Machine-learning estimates, not calculations

Q: What does estimated HSE06 give for a substitutional gallium impurity at the nitrogen site next to a substitutional hafnium impurity at the silicon site (Ga_N–Hf_Si) in β-silicon nitride?
A: The binding energy (positive if they attract) (Ga_N(0) + Hf_Si(0) → Ga_N–Hf_Si(0)) is 0.42 eV.

Q: What does estimated HSE06 give for a substitutional selenium impurity at the oxygen site next to a substitutional silicon impurity at the hafnium site (Se_O–Si_Hf) in polar orthorhombic hafnia [Pca21]?
A: The binding energy (positive if they attract) (Fermi level at the host's own trapped hole's level) is 2.24 eV.

Q: What does ML-HSE06 give for a selenium substitutional next to a chromium interstitial defect (Se_Si–Cr_i) in silicon-I?
A: The binding energy (positive if they attract) (Se_Si(+1) + Cr_i(+1) → Se_Si–Cr_i(+2)) is 0.2 eV.

Q: What does ML-estimated HSE06 give for a substitutional cadmium impurity at the gallium site next to a gallium antisite on the arsenic site (Cd_Ga–Ga_As) in zinc-blende gallium arsenide?
A: The binding energy (positive if they attract) (Cd_Ga(-1) + Ga_As(0) → Cd_Ga–Ga_As(-1)) is 0.56 eV.

Q: What does ML-predicted HSE06 give for a substitutional hafnium impurity at the aluminum site next to a substitutional tin impurity at the aluminum site (Hf_Al–Sn_Al) in 2H-aluminum nitride (remark: shallow levels aren't counted)?
A: The transition level above valence band (0/-1) is 4.88 eV.

Q: What does ML-HSE06 give for Al on Ce's site next to Na on Ce's site in ceria (CeO2) [Fm-3m] (remark: shallow levels aren't counted)?
A: The transition level above valence band (-1/-2) is 1.18 eV.

Q: What does estimated HSE06 give for a substitutional sodium impurity at the zirconium site next to a substitutional tantalum impurity at the zirconium site (Na_Zr–Ta_Zr) in baddeleyite (zirconium dioxide)?
A: The binding energy (positive if they attract) (Na_Zr(-3) + Ta_Zr(+1) → Na_Zr–Ta_Zr(-2)) is 0.75 eV.

Task: estimate the ML-predicted r²SCAN result for Mn migration by the interstitial mechanism in Al2O3 [R-3c] (corundum, charge 0).
Answer: migration barrier 2.38 eV

Q: What does estimated r²SCAN give for interstitial germanium (Ge_i) diffusion in bulk 2H-tungsten disulfide [P63/mmc] (q = +2)?
A: The migration barrier is 1.31 eV.

Task: estimate the surrogate HSE06 result for a substitutional gallium impurity at the silicon site next to a substitutional magnesium impurity at the carbon site (Ga_Si–Mg_C) in 4H-silicon carbide.
Answer: binding energy (positive if they attract) (Ga_Si(-1) + Mg_C(+1) → Ga_Si–Mg_C(0)) 1.18 eV

Q: What does ML-estimated HSE06 give for a chromium interstitial defect next to a hydrogen interstitial defect (Cr_i–H_i) in bixbyite indium(III) oxide [Ia-3]?
A: The binding energy (positive if they attract) (Cr_i(+3) + H_i(+1) → Cr_i–H_i(+4)) is -0.91 eV.

Task: estimate the ML-estimated HSE06 result for a substitutional fluorine impurity at the oxygen site next to a substitutional titanium impurity at the zirconium site (F_O–Ti_Zr) in zircon (ZrSiO4) (remark: shallow levels aren't counted).
Answer: transition level above valence band (-1/-2) 5.91 eV